# Surrogate-model predictions for real and hypothetical materials

Compound	Method	Remark	Vth change [V]
a-SiO2/a-HfO2 interface with La–Zr oxide interlayer (cation ratio 50:50)	ML-r2SCAN	a learned potential made the glass; this method failed a lab check; the HfO2 is largely crystalline	-0.400
a-SiO2/a-HfO2 interface with V–Mg oxide interlayer (cation ratio 50:50)	ML-r2SCAN	a learned potential made the glass; this method failed a lab check; the HfO2 is largely crystalline	-0.206
a-SiO2/a-HfO2 interface with Zr–P oxide interlayer (cation ratio 75:25)	ML-r2SCAN	a learned potential made the glass; this method failed a lab check; the HfO2 is largely crystalline	-0.179
amorphous SiO2/HfO2 with an oxide layer of 50% Cs and 50% Rb, at 3.6×10¹⁴ cations/cm²	ML-r2SCAN	a learned potential made the glass; this method failed a lab check; the HfO2 is largely crystalline	-2.149
a-SiO2/a-HfO2 interface with Ag–B oxide interlayer (cation ratio 75:25)	ML-r2SCAN	a learned potential made the glass; this method failed a lab check; the HfO2 is largely crystalline	-0.871
a-SiO2/a-HfO2 interface with Ag–In oxide interlayer (cation ratio 75:25)	ML-r2SCAN	a learned potential made the glass; this method failed a lab check; the HfO2 is largely crystalline	-0.812
a-SiO2/a-HfO2 interface with Mo–Zr oxide interlayer (cation ratio 75:25)	ML-r2SCAN	a learned potential made the glass; this method failed a lab check; the HfO2 is largely crystalline	-0.212
a-SiO2/a-HfO2 interface with Ba–Tm oxide interlayer (cation ratio 50:50)	ML-r2SCAN	a learned potential made the glass; this method failed a lab check; the HfO2 is largely crystalline	-0.888